Estimated by a model fitted to DFT

Sr₂ZnN₂(001) with a CaAg(111) overlayer by surrogate r2SCAN+rVV10 (remark: this method failed a lab check: work of separation) -> W_sep 1.1 J/m2
P63/mmc Zr(10-10) on Immm Rb2PtS2(011) by surrogate r2SCAN+rVV10 (remark: this method failed a lab check: work of separation) -> W_sep 1.34 J/m2
SnSe(010) (Cmcm) with a CrSi₂(101̄0) overlayer by surrogate r2SCAN+rVV10 -> W_sep 1.58 J/m2
Mo(100) with a Nb₅Te₄(100) overlayer by surrogate r2SCAN+rVV10 -> W_sep 2.11 J/m2
CdF₂(110) with a CoSi(110) overlayer by surrogate r2SCAN+rVV10 (remark: this method failed a lab check: work of separation) -> W_sep 1.03 J/m2
Fm-3m LiF(100) on P4/nmm SnO(001) by surrogate r2SCAN+rVV10 -> W_sep 0.21 J/m2
AgScSe₂(101̄2) with a TaB(001) overlayer by surrogate r2SCAN+rVV10 (remark: this method failed a lab check: work of separation) -> W_sep 2.07 J/m2
ThO₂(110) with a PtSn(101̄0) overlayer by surrogate r2SCAN+rVV10 (remark: this method failed a lab check: work of separation) -> W_sep 1.6 J/m2
Y₂Si₂O₇(110) with a Ru(0001) overlayer by surrogate r2SCAN+rVV10 (remark: this method failed a lab check: work of separation) -> W_sep 1.04 J/m2
Fm-3m Au(111) on Pm-3m LaZn(100) by surrogate r2SCAN+rVV10 -> W_sep 2.9 J/m2
KPrTe₂(0001) with a LaRh₂(111) overlayer by surrogate r2SCAN+rVV10 (remark: this method failed a lab check: work of separation) -> W_sep 0.74 J/m2
R-3m PtCoO2(01-12) on I4/mmm WSi2(001) by surrogate r2SCAN+rVV10 -> W_sep 3.02 J/m2
FeAl₃Si₂(100) with a CuAu(101) overlayer by surrogate r2SCAN+rVV10 -> W_sep 2.74 J/m2
RbSmO₂(101̄4) with a CsS(101) overlayer by surrogate r2SCAN+rVV10 -> W_sep 0.38 J/m2
P-3m1 TiSe2(0001) on P6/mmm LaZn5(11-21) by surrogate r2SCAN+rVV10 -> W_sep 1.24 J/m2
PtP₂(100) with a MgO(100) overlayer by surrogate r2SCAN+rVV10 -> W_sep 0.63 J/m2